Machine-learning estimates, not calculations

Compound  Theory  Remark  Interfacial work of separation [J/m2]
LaSn₃(110) [Pm3̄m]/ErMg(110) [Pm3̄m] interface  surrogate r2SCAN+rVV10  -  2.11
P63/mmc AlTi4N3(0001) on Fm-3m MgS(100)  surrogate r2SCAN+rVV10  this method failed a lab check: work of separation  1.91